Estimates, from a fitted model

# ML-estimated bandgap [electron-volts]; ML-estimated enthalpy of formation from the elements [eV/atom]; ML-estimated Debye temperature [kelvin]; ML-estimated bulk modulus K [GPa]; ML-estimated Young's modulus [GPa]
CsHoMnSe3 | 2.02, -1.61, 170, 27, 37
K0.99Cs0.01YS2 (R-3m) | 4.03, -2.19, 330, 47, 74
Cs$_{4}$Zr$_{3}$Te$_{16}$ | 0.97, -0.86, 150, 20, 28
SrYAgS$_{3}$ | 2.73, -1.86, 280, 59, 79
HgS0.9Se0.1 | 1.17, -0.25, 150, 53, 39
potassium gallium disulfide (KGaS$_{2}$) | 3.65, -1.26, 250, 31, 37
Tl$_{2}$Ge$_{2}$BiS$_{7}$ | 1.82, -0.41, 180, 26, 35
PbW0.9Mo0.1O4 | 3.83, -1.92, 220, 64, 62
KTbCuS$_{3}$ | 1.87, -1.56, 260, 45, 59
Sr(BiS$_{2}$)$_{2}$ | 1.20, -0.90, 210, 38, 55
MoSiO$_{4}$ | 1.91, -2.51, 660, 170, 250
Hf0.1Ti0.9Se2 (P-3m1) | 0.07, -1.24, 230, 39, 57
PrC3.3Sn2.7N9 | 2.82, -0.19, 330, 75, 79
LiO$_{7}$S$_{2}$Sb | 4.77, -1.61, 280, 24, 36
In$_{0.87}$Ga$_{0.13}$As | 0.49, -0.30, 250, 60, 75
Zn$_{0.3}$Mn$_{0.7}$Ga$_{2}$Se$_{4}$ | 2.47, -0.79, 240, 45, 56
Ba2SmAg5S6 | 1.91, -1.21, 220, 54, 60
In$_{8}$S$_{4.13}$Te$_{10.87}$ | 1.21, -0.40, 170, 27, 34
Ga$_{0.4}$B$_{0.6}$N | 4.99, -0.97, 930, 250, 420
Zn0.6Cd0.4Se | 2.18, -0.80, 230, 59, 60
Cs$_{2}$SnBr$_{0.8}$Cl$_{5.2}$ (Fm$\bar{3}$m) | 4.13, -1.76, 130, 11, 14
KPbCO3Cl (P-6m2) | 4.13, -1.66, 220, 31, 37
Cs2Be2Se3 | 3.47, -1.19, 180, 23, 33
TmCu0.03Ag0.97S2 | 2.44, -1.50, 230, 66, 66
Cs3CuB3.5N1.5O10 | 2.71, -1.88, 250, 29, 38
OsSe$_{1.9}$O$_{0.1}$ | 1.16, -0.42, 340, 170, 240
La$_{10}$S$_{19}$ | 2.15, -2.16, 320, 75, 90
Sr2TbSbO6 | 4.02, -3.02, 460, 140, 180
Fe$_{0.2}$Ni$_{0.8}$TiO$_{3}$ | 2.10, -2.50, 580, 190, 210
Cd$_{0.73}$Si$_{0.1}$Sn$_{6.12}$Te$_{2.05}$ | 0.35, -0.17, 170, 41, 49
Na2Si2Cd3O8 | 3.88, -2.24, 390, 90, 100
Li0.9Na0.1O4RbS | 7.54, -2.13, 340, 32, 42